Estimates for ideal, clean interfaces

Formula & Method & Remark & Result \\
\hline
orthorhombic CrB(010)/hexagonal HfB₂(0001) stack & ML-estimated r²SCAN+rVV10 & - & work of separation (WoS) 5.59 J/m^2 \\
cubic PbS(100)/rhombohedral InSe(0001) stack & ML-estimated r²SCAN+rVV10 & - & work of separation (WoS) 0.29 J/m^2 \\
orthorhombic W₂C(101)/cubic K₂SnCl₆(111) stack & ML-estimated r²SCAN+rVV10 & this method failed a lab check: work of separation & work of separation (WoS) 1.75 J/m^2 \\
orthorhombic W₂C(101)/cubic Li₂S(111) stack & ML-estimated r²SCAN+rVV10 & this method failed a lab check: work of separation & work of separation (WoS) 1.45 J/m^2 \\
cubic PtSn₂(110)/cubic LaAlO₃(110) stack & ML-estimated r²SCAN+rVV10 & this method failed a lab check: work of separation & work of separation (WoS) 0.77 J/m^2 \\
Pm-3m LuPd(110) on Cmc21 Zn2PN3(100) & ML-estimated r²SCAN+rVV10 & this method failed a lab check: work of separation & work of separation (WoS) 1.93 J/m^2 \\
cubic Mo₃Ge(110)/fcc Al(111) stack & ML-estimated r²SCAN+rVV10 & - & work of separation (WoS) 4.44 J/m^2 \\
orthorhombic Cu₂GeTe₃(010)/α-Ti₂Se(100) stack & ML-estimated r²SCAN+rVV10 & - & work of separation (WoS) 2.24 J/m^2 \\
cubic GeTe(110)/tetragonal AgGaSe₂(101) stack & ML-estimated r²SCAN+rVV10 & - & work of separation (WoS) 0.43 J/m^2 \\
Al(111) coating on β-gallia-type Ga₂O₃(100) & ML-estimated r²SCAN+rVV10 & this method failed a lab check: a work of adhesion's change between two substrates & interfacial cleavage energy 0.81 J/m^2 \\
monoclinic ZrSe₃(001)/tetragonal ScVO₄(101) stack & ML-estimated r²SCAN+rVV10 & - & work of separation (WoS) 0.37 J/m^2 \\
Im-3m Mo(110) on Pnma Ru4Si3(001) & ML-estimated r²SCAN+rVV10 & - & work of separation (WoS) 4.72 J/m^2 \\